Machine-learned estimates follow: all values approximate what the named method would give, and none is a calculation or measurement. Some random noise has been added.

Property: binding energy (energy released when two neutral defects form a neutral pair); system: a single vanadium interstitial adjacent to a vacant O site in θ-Al2O3; surrogate HSE06 value: about 3.65 eV.
Within surrogate HSE06, the neutral complex binding energy for Cl on the N sublattice and one Au atom in an interstitial position on neighbouring sites in AlN comes to 2.1 eV.
As for Ba substituting for Si in the first coordination shell of an interstitial B atom in hafnon, HfSiO4, the binding energy (cost of moving the two defects far apart, all species neutral) with surrogate HSE06 comes out at 8.9 eV.
The pair binding energy (energy of the isolated neutral defects minus that of the neutral pair) that surrogate HSE06 assigns to the 1NN complex of a single S atom replacing As with substitutional Bi on the As site in zinc-blende AlAs is about 0.4 eV.
Going by surrogate HSE06, the binding energy for a single As atom replacing Te in the first coordination shell of an interstitial B atom in CdTe (F-43m) (remark: all defects neutral) should be 2.4 eV.
Surrogate HSE06 | the nearest-neighbour pair of the C_B substitutional defect and O at an interstitial site in cubic BN | association energy (energy released on pairing, with all species neutral) | 3.65 eV
For interstitial vanadium paired with one Mo atom in an interstitial position at nearest-neighbour distance in θ-Al2O3, the neutral binding energy (referenced to the two isolated neutral defects, positive if pairing is favoured) at the surrogate HSE06 level of theory is 2.3 eV.
Within the surrogate HSE06 approximation, the defect-pair binding energy (all species neutral, positive for attraction) for the Nb-on-B substitution directly beside Na at an interstitial site in BN (P63/mmc) takes the value 1.79 eV.
